Machine-learning estimates, not calculations

HgCdO<sub>2</sub>(100) covered by Pt<sub>3</sub>Ge(101) | estimated r2SCAN+rVV10 (remark: this method failed a lab check: work of separation) | work of separation W<sub>sep</sub> 1.3 J m-2
InSb(100) covered by YF<sub>3</sub>(010) | estimated r2SCAN+rVV10 | work of separation W<sub>sep</sub> 0.3 J m-2
hexagonal GaN(11-20) covered by K(100) | estimated r2SCAN+rVV10 (remark: this method failed a lab check: work of separation) | work of separation W<sub>sep</sub> 0.8 J m-2
Re(0001) covered by In(101) | estimated r2SCAN+rVV10 | work of separation W<sub>sep</sub> 2.9 J m-2
Al(001)/SrO(110) stack | estimated r2SCAN+rVV10 (remark: this method failed a lab check: a work of adhesion's change between two substrates) | work of separation W<sub>sep</sub> 1.6 J m-2
BaMoO<sub>3</sub>(110) covered by SrPd<sub>2</sub>(110) | estimated r2SCAN+rVV10 | work of separation W<sub>sep</sub> 1.6 J m-2
CdUO<sub>4</sub>(010) covered by BaMg<sub>2</sub>Bi<sub>2</sub>(0001) | estimated r2SCAN+rVV10 | work of separation W<sub>sep</sub> 0.9 J m-2
MgMoN<sub>2</sub>(0001) covered by ZnGeO<sub>3</sub>(0001) | estimated r2SCAN+rVV10 | work of separation W<sub>sep</sub> 2.4 J m-2
PdSi(111) covered by Co<sub>2</sub>AlSi<sub>2</sub>(0001) | estimated r2SCAN+rVV10 | work of separation W<sub>sep</sub> 2.3 J m-2
Bi<sub>2</sub>Ru<sub>2</sub>O<sub>7</sub>(110) covered by Cu<sub>2</sub>GeTe<sub>3</sub>(010) | estimated r2SCAN+rVV10 | work of separation W<sub>sep</sub> 0.8 J m-2
Cu<sub>2</sub>ZnSnS<sub>4</sub>(100) covered by Hf<sub>3</sub>Ge(100) | estimated r2SCAN+rVV10 (remark: this method failed a lab check: work of separation) | work of separation W<sub>sep</sub> 3.4 J m-2
I4/mmm HfH2(112) on Pm-3m ZrRh3(100) | estimated r2SCAN+rVV10 | work of separation W<sub>sep</sub> 3.9 J m-2
OsP<sub>2</sub>(101) covered by VB<sub>2</sub>(10-12) | estimated r2SCAN+rVV10 (remark: this method failed a lab check: work of separation) | work of separation W<sub>sep</sub> 3.7 J m-2
P-6m2 LiPd(0001) on Fd-3m LaNi2(111) | estimated r2SCAN+rVV10 | work of separation W<sub>sep</sub> 2.9 J m-2
Im-3m Fe(100) on Pa-3 PtAs2(100) | estimated r2SCAN+rVV10 (remark: this method failed a lab check: work of separation) | work of separation W<sub>sep</sub> 2.6 J m-2
PtCoO<sub>2</sub>(11-20) covered by β-Co(100) | estimated r2SCAN+rVV10 | work of separation W<sub>sep</sub> 2.8 J m-2